Machine-learning estimates for known or invented materials:

1. Cs4(CN)I3 (R3m): ML-DFT-r2SCAN static εr 6.00
2. a-Nb69Co22La9: ML-DFT-r2SCAN (remark: a learned potential made the glass) energy of formation from the elements 0.17 eV/atom
3. Hf3TiO8 (P3m1): ML-r2SCANh ε∞ 4.82
4. Zn3BeTe4 (I-42m), antimony replacing tellurium (Sb(Te)): ML-DFT-HSE06 (remark: further charges may be stable) acceptor level (0/-) above Ev 0.42 eV